1. BiAsSe3 (P21/m): ML-r2SCAN with spin–orbit coupling linear-in-k valence-band spin-splitting parameter 0.0000 eV Å
2. Mg₄SrH₁₀ (No. 163): ML-r2SCAN with spin–orbit coupling linear-in-k valence-band spin-splitting parameter 0.0000 eV Å
3. Zn₂(SO₃)(SO₄) (No. 2): ML-r2SCAN with spin–orbit coupling linear-in-k valence-band spin-splitting parameter 0.0000 eV Å
4. CsAgCeF6 (P-31c): ML-r2SCAN with spin–orbit coupling linear-in-k valence-band spin-splitting parameter 0.0000 eV Å
5. C₂₀H₁₈Ga₂I₂O₁₂ (No. 2): ML-r2SCAN with spin–orbit coupling linear-in-k valence-band spin-splitting parameter 0.0000 eV Å
6. Li₂HgSiSe₂S₂ (No. 5): ML-r2SCAN with spin–orbit coupling linear-in-k valence-band spin-splitting parameter 0.2164 eV Å
7. Ga4SeTe5 (Pmmn): ML-r2SCAN with spin–orbit coupling linear-in-k valence-band spin-splitting parameter 0.0000 eV Å
8. Li₃Ni₂NbN₄ (No. 58): ML-r2SCAN with spin–orbit coupling linear-in-k valence-band spin-splitting parameter 0.0000 eV Å
9. KNaAgAs (No. 11): ML-r2SCAN with spin–orbit coupling linear-in-k valence-band spin-splitting parameter 0.0000 eV Å
10. KNaBeS₂ (No. 15): ML-r2SCAN with spin–orbit coupling linear-in-k valence-band spin-splitting parameter 0.0000 eV Å
11. BaSrTa₂O₇ (No. 71): ML-r2SCAN with spin–orbit coupling linear-in-k valence-band spin-splitting parameter 0.0000 eV Å
12. K5Sr3Sc5Pb2Br30 (P-31c): ML-r2SCAN with spin–orbit coupling linear-in-k valence-band spin-splitting parameter 0.0000 eV Å
13. In₂RhS₄Cl (No. 12): ML-r2SCAN with spin–orbit coupling linear-in-k valence-band spin-splitting parameter 0.0000 eV Å
14. Rb(H₂SO₄)(HSO₄) (No. 14): ML-r2SCAN with spin–orbit coupling linear-in-k valence-band spin-splitting parameter 0.0000 eV Å
15. K₂RbScBr₆ (No. 164): ML-r2SCAN with spin–orbit coupling linear-in-k valence-band spin-splitting parameter 0.0000 eV Å
16. Ge₁₈H₁₄N₄O₆Sr (No. 2): ML-r2SCAN with spin–orbit coupling linear-in-k valence-band spin-splitting parameter 0.0000 eV Å